Compound & Symmetry & Theory & ħω_p [eV] \\
\hline
Ga2In7Y8Ca4 & #25 & ML-r2SCAN & 1.81 \\